Estimated by a model fitted to DFT

When a film of AuSn(10-11) (P6_3/mmc) on WTe2(001) (Pmn2_1) is calculated with ML-estimated r²SCAN+rVV10, the work of separation is 0.58 J/m².

When Im-3 CoSb3(110) on Fm-3m Mg2Si(110) is calculated with ML-estimated r²SCAN+rVV10, the work of separation is 1.65 J/m².

When Im-3m W(100) on I4/mmm Ca4P2O(001) is calculated with ML-estimated r²SCAN+rVV10 (remark: this method failed a lab check: work of separation), the work of separation is 2.03 J/m².

We ran ML-estimated r²SCAN+rVV10 on P42/nmc Nb4O5(201) on P-6m2 GaSe(0001) (remark: this method failed a lab check: work of separation) and found that its work of separation is 0.47 J/m².

When Pb(001) bonded to BeO(11−20) (wurtzite structure) is calculated with ML-estimated r²SCAN+rVV10 (remark: this method failed a lab check: a work of adhesion's change between two substrates), the work of separation is 0.35 J/m².

We ran ML-estimated r²SCAN+rVV10 on a film of MnIr(110) (P4/mmm) on K3Sb(10-10) (P6_3/mmc) (remark: this method failed a lab check: work of separation) and found that its work of separation is 1.22 J/m².

When a film of Cu3NbSe4(100) (P-43m) on AlInP2(001) (P-4m2) [zincblende (100)] is calculated with ML-estimated r²SCAN+rVV10, the work of separation is 1.13 J/m².

When a film of WSi2(001) (I4/mmm) on Nb5Te4(100) (I4/m) is calculated with ML-estimated r²SCAN+rVV10, the work of separation is 0.85 J/m².

We ran ML-estimated r²SCAN+rVV10 on Rh(001) on C-ended Ti3AlC(111) (antiperovskite structure) (remark: this method has passed no lab check, and failed one on pairs that react) and found that its work of separation is 5.68 J/m².

When a film of Cr(100) (Im-3m) on AlSb(110) (F-43m) is calculated with ML-estimated r²SCAN+rVV10 (remark: this method failed a lab check: work of separation), the work of separation is 1.94 J/m².

When a film of CaF2(111) (Fm-3m) on Pb3O4(100) (Pbam) is calculated with ML-estimated r²SCAN+rVV10, the work of separation is 0.54 J/m².

We ran ML-estimated r²SCAN+rVV10 on a film of BaMoO3(111) (Pm-3m) on LiCoO2(0001) (R-3m) (remark: this method failed a lab check: work of separation) and found that its work of separation is 2.5 J/m².

When Pbcn Mo2C(101) on R3m InSe(0001) is calculated with ML-estimated r²SCAN+rVV10 (remark: this method failed a lab check: work of separation), the work of separation is 1.47 J/m².

We ran ML-estimated r²SCAN+rVV10 on a film of Cu2GeTe3(010) (Imm2) on Ta(100) (Im-3m) and found that its work of separation is 2.99 J/m².

When a film of NdCd(100) (Pm-3m) on HoHg(110) (Pm-3m) is calculated with ML-estimated r²SCAN+rVV10, the work of separation is 2.25 J/m².

When Mg(0001) bonded to BiOCl(001) (matlockite structure) is calculated with ML-estimated r²SCAN+rVV10 (remark: this method failed a lab check: a work of adhesion's change between two substrates), the work of separation is 0.33 J/m².